Properties predicted by machine learning (not simulated directly).

Within ML-r2SCAN with hybrid band edges, amorphous Sc₀.₇Al₀.₃O₁.₅ in contact with GaN (remark: a learned potential made the glass; this method failed a lab check) is found to have a conduction band offset (Sc₀.₇Al₀.₃O₁.₅ minus GaN) of 2.00 eV.

Within ML-r2SCAN+rVV10, SnSbSe₄ [No. 10] (remark: without LO-TO splitting) is found to have a highest Γ-point phonon frequency of 237 cm^-1.

The point defect Vac_O× in Mg₂PbO₄ [No. 227] (O-rich) was studied in ML-r2SCAN, where its energy of formation equals 2.22 eV.

Within ML-r2SCAN, Ni₆IrZn [No. 123] is found to have a bare plasma frequency ωpl of 4.76 eV.

Within ML-HSEsol, La₆Bi₃Pt₂O₁₀ [No. 52] is found to have a predicted band gap of 0.00 eV.

Ca3Mg2Al6Ni2Sn8 [Immm] was studied in ML-r2SCAN, where its bare plasma frequency ωpl equals 3.29 eV.

A neutral Te vacancy in CaYSbTe [P4/mmm] (Te-rich) was studied in ML-r2SCAN+rVV10, where its energy of formation equals 4.37 eV.

Within ML-r2SCAN+rVV10, amorphous Ge41Sn17Se42 (remark: a learned potential made the glass) is found to have a density of 5.21 g cm⁻³.